ML-DFT (r2SCAN) gives amorphous silicon boron oxynitride (Si0.9B0.1O1.277N0.449) (remark: a learned potential made the glass) a static dielectric constant of 4.7.
ML-DFT (r2SCAN) gives amorphous As0.43Se0.39Te0.18 (remark: a learned potential made the glass) a static dielectric constant of 15.
ML-DFT (r2SCAN) predicts that amorphous TiSiOx (Ti:Si = 63:37) (remark: a learned potential made the glass) has a static dielectric constant of 13.
ML-DFT (r2SCAN) gives amorphous Sn0.4In0.31W0.29Ox (remark: a learned potential made the glass) a static dielectric constant of 14.
ML-DFT (r2SCAN) predicts that amorphous Ga46Zn31Sn23 oxide (remark: a learned potential made the glass) has a static dielectric constant of 13.
ML-DFT (r2SCAN) predicts that amorphous Si0.59Ti0.31Sr0.1Ox (remark: a learned potential made the glass) has a static dielectric constant of 8.
ML-DFT (r2SCAN) predicts that amorphous Hf0.53Zr0.4Al0.07Ox (remark: a learned potential made the glass) has a static dielectric constant of 20.
ML-DFT (r2SCAN) gives amorphous Se0.51Te0.31Al0.11Ti0.07 (remark: a learned potential made the glass) a static dielectric constant of 20.
ML-DFT (r2SCAN) predicts that amorphous Hf0.65Ta0.19Y0.1La0.06Ox (remark: a learned potential made the glass) has a static dielectric constant of 20.
ML-DFT (r2SCAN) gives amorphous Zr0.78Ta0.13Al0.09Ox (remark: a learned potential made the glass) a static dielectric constant of 22.
ML-DFT (r2SCAN) gives amorphous In76Hf14W10 oxide (remark: a learned potential made the glass) a static dielectric constant of 18.
ML-DFT (r2SCAN) gives amorphous P0.55In0.38Te0.07 (remark: a learned potential made the glass) a static dielectric constant of 19.
ML-DFT (r2SCAN) predicts that amorphous silicon-boron (76 at.% Si and 24 at.% B, density 2.651 g/cm³) (remark: a learned potential made the glass) has a static dielectric constant of 22.
ML-DFT (r2SCAN) gives amorphous In0.44Ta0.42Al0.14Ox (remark: a learned potential made the glass) a static dielectric constant of 16.
ML-DFT (r2SCAN) predicts that amorphous aluminum yttrium oxide (Y/(Al+Y) = 0.11) (remark: a learned potential made the glass) has a static dielectric constant of 10.
ML-DFT (r2SCAN) gives amorphous Ge57Al38B5 oxynitride with 14% N (remark: a learned potential made the glass) a static dielectric constant of 8.